| Compound | Theory | Remark | Work of separation W_sep [J/m²] |
|---|---|---|---|
| bilayer CoNiSe4 | ML-r²SCAN+rVV10 | this method failed a lab check | 0.686 |
| bilayer TiTeSe4 | ML-r²SCAN+rVV10 | this method failed a lab check | 0.293 |